Estimated by a model fitted to DFT

estimated r2SCAN+rVV10 predicts that Pnma Pd₃B(010) on P6̄m2 GaSe(0001) (remark: this method failed a lab check: work of separation) has a work per unit area to separate the interface into two free surfaces of 0.9 J m-2. estimated r2SCAN+rVV10 gives Pmmn RuB₂(110) on P6̄m2 NbN(101̄2) a work per unit area to separate the interface into two free surfaces of 4.3 J m-2. estimated r2SCAN+rVV10 predicts that R3̄ Y₆WO₁₂(011̄2) on F4̄3m ZnS(110) has a work per unit area to separate the interface into two free surfaces of 1.1 J m-2. estimated r2SCAN+rVV10 gives Pbca ZnAs(001) on I41/a BaMoO4(101) a work per unit area to separate the interface into two free surfaces of 0.5 J m-2. estimated r2SCAN+rVV10 predicts that R-3m RbLaO2(10-14) on Fm-3m CaF2(110) has a work per unit area to separate the interface into two free surfaces of 0.9 J m-2. estimated r2SCAN+rVV10 predicts that Pb(001) on VN(110) (rock salt structure) (remark: this method has passed no lab check, and failed one on pairs that react) has a reversible work per unit area to separate the interface into two free surfaces of 1.4 J m-2. estimated r2SCAN+rVV10 gives F-43m CdSe(111)A on Pnma GeS(100) a work per unit area to separate the interface into two free surfaces of 0.4 J m-2. estimated r2SCAN+rVV10 gives P4₂/mnm RuO₂(100) on Pm3̄n Nb₃Au(100) a work per unit area to separate the interface into two free surfaces of 5.2 J m-2. estimated r2SCAN+rVV10 predicts that the TiN(001)/ZrO₂(110) (polar orthorhombic hafnia type) interface (remark: this method failed a lab check: a work of adhesion's change between two substrates) has a reversible work per unit area to separate the interface into two free surfaces of 1.3 J m-2. estimated r2SCAN+rVV10 predicts that Cmce Ga(001) on R3m NiS(11-20) has a work per unit area to separate the interface into two free surfaces of 1.3 J m-2. estimated r2SCAN+rVV10 gives Pm3̄m LaSn₃(100) on Pnma BaCO₃(101) (remark: this method failed a lab check: work of separation) a work per unit area to separate the interface into two free surfaces of 0.7 J m-2. estimated r2SCAN+rVV10 predicts that Fd3̄m LaMg₂(100) on P4₂/mnm MgF₂(110) (remark: this method failed a lab check: work of separation) has a work per unit area to separate the interface into two free surfaces of 0.9 J m-2.